Hf4SiC3 [#63] | ML-DFT-r2SCAN | estimated bandgap energy 0.00 eV
Sr4LaPSe4 [#84] | ML-r2SCAN+rVV10 | estimated bandgap energy 1.18 eV
RhPdSn4 [P4/mmm] | ML-DFT-r2SCAN | estimated bandgap energy 0.00 eV
InHf3S6 [#12] | ML-r2SCAN+rVV10 | estimated bandgap energy 0.00 eV
Zr4CrCoNi [#160] | ML-DFT-r2SCAN | estimated bandgap energy 0.00 eV
LaCuSbTe3 [#11] | ML-r2SCAN+rVV10 | estimated bandgap energy 0.08 eV
NaHfMnV5S10 [#8] | ML-DFT-r2SCAN | estimated bandgap energy 0.34 eV
Ca3Cu4Si4 [Immm] | ML-DFT-r2SCAN | estimated bandgap energy 0.00 eV